amorphous SiO2/HfO2 with an oxide layer of Ra; ML-r2SCAN meta-GGA (remark: a learned potential made the glass; this method failed a lab check; the HfO2 is largely crystalline); V$_{th}$ shift: -1.120 V
CuAu(101) on MgF2(110) (rutile structure); ML-r2SCAN+rVV10 with HSE06 band edges; n-type Schottky barrier height: 3.19 eV
cobalt triphosphide skutterudite, substitutional C impurity at the P site ($\mathrm{C_{P}}$); ML-r2SCAN with HSE06 band edges (remark: further charges may be stable); transition level ε(0/-) measured from the VBM: 0.00 eV
aluminium [Fm$\bar{3}$m, No. 225], dilute-limit Ba incorporation; ML-r2SCAN meta-GGA; heat of solution ΔH$_{sol}$ from the pure element: 3.25 eV
Rh2P on c-BN(110); ML-r2SCAN with HSE06 band edges (remark: this method failed a lab check); n-type Schottky barrier height: 2.95 eV
FeSi-structured RhSi(001) covered by Ag(001); ML-r2SCAN+rVV10 (remark: this method failed a lab check); interfacial cleavage energy: 2.09 J/m^2
stannic fluoride [Fdd2, No. 43]; ML-PBEsol+U (remark: without LO-TO splitting); highest optical phonon frequency at Γ: 658 1/cm
CuCa$_{2}$Sb$_{3}$O$_{8}$ [Cm, No. 8]; ML-HSE06 hybrid DFT; predicted band gap: 1.93 eV